Surrogate-model predictions

According to ML-HSE06, Sn substituting for Si paired with a Ti atom occupying a Si site in 4H-SiC (remark: shallow levels aren't counted) has an energy of the 0/-1 transition above the valence band top of 3.02 eV.
At the ML-estimated HSE06 level, the Sc_Hf substitutional defect adjacent to substitutional B on the Hf site in HfO2 (Pca21) (remark: shallow levels aren't counted) shows a ε(+1/0) − E_V of 0.85 eV.
At the ML-estimated HSE06 level, substitutional Sb on the C site next to the Cr_i defect in diamond (remark: shallow levels aren't counted) shows a thermodynamic charge transition level (+3/+2) from the valence band of 0.84 eV.
According to surrogate HSE06, the V_Ga-Fe_i pair in zinc-blende GaP (remark: shallow levels aren't counted) has a ε(-1/-2) − E_V of 0.98 eV.
At the ML-estimated HSE06 level, Sc on Zr's site next to interstitial Ni in monoclinic ZrO2 (P21/c) (remark: shallow levels aren't counted) shows a location of ε(0/-1) above the valence band edge of 3.45 eV.
According to surrogate HSE06, Mn on Ga's site next to N on Ga's site in hexagonal GaN (remark: shallow levels aren't counted) has a +1/0 level, VBM-referenced of 1.26 eV.
According to ML-predicted HSE06, F at a site normally held by O immediately neighbouring the O interstitial in α-Al2O3 (remark: shallow levels aren't counted) has a position of the +1/-1 level above the VBM of 3.33 eV.
At the ML-estimated HSE06 level, Pd on Si's site next to interstitial Mn in diamond cubic Si (remark: shallow levels aren't counted) shows a ε(+2/+1) referenced to the valence band edge of 0.04 eV.
According to surrogate HSE06, the first-neighbour pair formed by the F-on-P substitution and the Si-on-In substitution in zinc-blende InP (F-43m) (remark: shallow levels aren't counted) has a transition level for +1/0 relative to the VBM of 1.19 eV.
According to surrogate HSE06, Cd on Ge's site next to Hf on Ge's site in rutile GeO2 (P42/mnm) (remark: shallow levels aren't counted) has a E(+1/0) − E_VBM of 0.15 eV.
According to estimated HSE06, the Ni_i-Ni_i complex in hexagonal La2O3 (P-3m1) (remark: shallow levels aren't counted) has a transition level above valence band (0/-2) of 4.9 eV.
According to ML-HSE06, a nearest-neighbor pair of lithium substituting for lanthanum and fluorine in place of one oxygen atom in rhombohedral LaAlO3 (R-3c) (remark: shallow levels aren't counted) has a +1/0 level, VBM-referenced of 0.5 eV.